Pb3Ti2MoO9 [C2/m]; ML-r2SCAN+U (remark: without LO-TO splitting); maximum zone-center phonon frequency (no LO-TO splitting): 775 cm-1
potassium gallium telluride (K2Ga6Te11) [#12]; ML-HSEsol (remark: without LO-TO splitting); maximum zone-center phonon frequency (no LO-TO splitting): 257 cm-1
SnSbF5 [#9]; ML-r2SCAN meta-GGA (remark: without LO-TO splitting); maximum zone-center phonon frequency (no LO-TO splitting): 549 cm-1
copper gallium aluminum oxide (Cu3GaAl8O15) [#1]; ML-r2SCAN meta-GGA (remark: without LO-TO splitting); maximum zone-center phonon frequency (no LO-TO splitting): 841 cm-1
BaS3O9 [P21]; ML-r2SCAN meta-GGA (remark: without LO-TO splitting); maximum zone-center phonon frequency (no LO-TO splitting): 1326 cm-1
S2O3F2 [#2]; ML-r2SCAN+rVV10 (remark: without LO-TO splitting); maximum zone-center phonon frequency (no LO-TO splitting): 1174 cm-1
Mg3Fe3CoNiF20 [P-42m]; ML-r2SCAN+U (remark: without LO-TO splitting); maximum zone-center phonon frequency (no LO-TO splitting): 623 cm-1
manganese hafnium oxide (Mn2HfO6) [#12]; ML-r2SCAN meta-GGA (remark: without LO-TO splitting); maximum zone-center phonon frequency (no LO-TO splitting): 763 cm-1